ML-DFT-r2SCAN gives CaGe on InGaAs2(001) a specific interface energy γi of -0.4 J m-2.
ML-DFT-PBEsol predicts that the Pt4Pd3 (10-11) surface (P6_3/m) has a work function of 5.3 eV.
ML-DFT-r2SCAN predicts that a Sc5Si3 contact on 6H-SiC(000-1) has a specific interface energy γi of 1.6 J m-2.
ML-RPBE gives the GaAs (110) surface (F-43m) a CO adsorption energy (RPBE) of -0.2 eV.